Estimates, from a fitted model

For each compound: ML-estimated Debye temperature [K]; ML-estimated bulk modulus [GPa]; ML-estimated atomic volume [Å³]; ML-estimated thermal conductivity [W/(m K)]
Lu0.9Fe5.94Mn0.06Sn6 335, 110, 17.01, 7.7
TiPd1.024Sn0.9Si0.1 341, 123, 18.82, 5.7
DyInNi4 312, 141, 14.52, 16
SGe2 274, 34.2, 21.1, 4.5
ScCuCo 335, 120, 14.58, 19
MgCu2Sb2 254, 66, 20.0, 26
YTl2 170, 58, 25.9, 16
Co3As 354, 154, 11.95, 8
Y2Fe2Sn2O 287, 92, 18.66, 2.6
NiIr2Te2 203, 89, 18.62, 12
Ti5GeSb1.97As0.03 335, 117, 17.83, 5.2
Dy0.04Gd0.96Bi2.03Ni0.8 176, 70, 24.7, 9
Li2TiSi4H4O13 553, 47.2, 10.90, 2.5
C2LaPd2 306, 129, 15.09, 15
BaCeCo2As3 280, 71, 21.4, 3.2